{"formula": "bismuth indium sulfide (Bi7InS12)", "sg": "Pm", "case": "(110) slab", "xc": "ML-r2SCAN+rVV10", "ionisation energy [eV]": 5.67}